Estimated by a model fitted to DFT

With estimated r2SCAN+rVV10, we obtain for ZrB<sub>2</sub>(10-11)/Ti<sub>6</sub>O(0001) a W<sub>sep</sub> of 4.49 J/m^2. Calculations on Fm-3m Ag(100) on Pm-3m TmMg(110) with estimated r2SCAN+rVV10 yield a W<sub>sep</sub> of 2.36 J/m^2. With estimated r2SCAN+rVV10, we obtain for NbP(001)/cubic GeTe(110) (remark: this method failed a lab check: work of separation) a W<sub>sep</sub> of 2.7 J/m^2. Calculations on P63/mmc Cd(10-10) on P63/mmc InSe(0001) with estimated r2SCAN+rVV10 (remark: this method failed a lab check: work of separation) yield a W<sub>sep</sub> of 0.34 J/m^2. With estimated r2SCAN+rVV10, we obtain for ZrGe<sub>2</sub>(010)/Pd<sub>4</sub>S(100) a W<sub>sep</sub> of 3.88 J/m^2. With estimated r2SCAN+rVV10, we obtain for P6/mmm HfB2(10-11) on Im-3m W(100) a W<sub>sep</sub> of 4.9 J/m^2. Calculations on TaP(103)/Ru(0001) with estimated r2SCAN+rVV10 yield a W<sub>sep</sub> of 4.04 J/m^2. With estimated r2SCAN+rVV10, we obtain for LaZn(110)/ScSi(010) a W<sub>sep</sub> of 1.73 J/m^2. With estimated r2SCAN+rVV10, we obtain for PtSb(10-11)/ZrSiSe(001) a W<sub>sep</sub> of 0.8 J/m^2. Calculations on Sr<sub>3</sub>GaN<sub>3</sub>(0001)/cubic C(111) with estimated r2SCAN+rVV10 yield a W<sub>sep</sub> of 2.66 J/m^2. With estimated r2SCAN+rVV10, we obtain for Rh<sub>2</sub>O<sub>3</sub>(100)/hexagonal GaN(11-20) a W<sub>sep</sub> of 3.22 J/m^2. Calculations on Sm<sub>2</sub>O<sub>2</sub>Te(103)/InP(110) with estimated r2SCAN+rVV10 yield a W<sub>sep</sub> of 0.72 J/m^2. Calculations on R-3m PtCoO2(0001) on R-3m PdCoO2(01-15) with estimated r2SCAN+rVV10 yield a W<sub>sep</sub> of 3.59 J/m^2. Calculations on Rb<sub>2</sub>P<sub>3</sub>(111)/rhombohedral MoS<sub>2</sub>(0001) with estimated r2SCAN+rVV10 yield a W<sub>sep</sub> of 0.46 J/m^2. Calculations on CuGaSe<sub>2</sub>(101)/SrF<sub>2</sub>(110) with estimated r2SCAN+rVV10 yield a W<sub>sep</sub> of 0.33 J/m^2. Calculations on corundum-type Ga<sub>2</sub>O<sub>3</sub>(11−20) covered by Ni(111) with estimated r2SCAN+rVV10 (remark: this method failed a lab check: a work of adhesion's change between two substrates) yield a W<sub>sep</sub> of 1.59 J/m^2. With estimated r2SCAN+rVV10, we obtain for Co<sub>2</sub>MnGe(100)/MgO(100) (remark: this method failed a lab check: work of separation) a W<sub>sep</sub> of 1.95 J/m^2. Calculations on P21/c MoO2(100) on P42/mnm TiO2(110) with estimated r2SCAN+rVV10 (remark: this method failed a lab check: work of separation) yield a W<sub>sep</sub> of 1.14 J/m^2. Calculations on NbB(010)/Cr<sub>3</sub>C(010) with estimated r2SCAN+rVV10 yield a W<sub>sep</sub> of 5.73 J/m^2. With estimated r2SCAN+rVV10, we obtain for Ba2OTe (001) covered by Cu2ZnGeS4 (001) a W<sub>sep</sub> of 1.04 J/m^2. Calculations on TiAl(101)/PdCoO<sub>2</sub>(01-15) with estimated r2SCAN+rVV10 yield a W<sub>sep</sub> of 4.14 J/m^2. With estimated r2SCAN+rVV10, we obtain for Fm-3m YSe(100) on Pm-3n Mo3Ge(100) a W<sub>sep</sub> of 2.05 J/m^2. With estimated r2SCAN+rVV10, we obtain for LaPd<sub>3</sub>(100)/RhSi(100) a W<sub>sep</sub> of 3.26 J/m^2. Calculations on Fm-3m Pt(110) on R-3c InF3(01-12) with estimated r2SCAN+rVV10 (remark: this method failed a lab check: work of separation) yield a W<sub>sep</sub> of 0.86 J/m^2.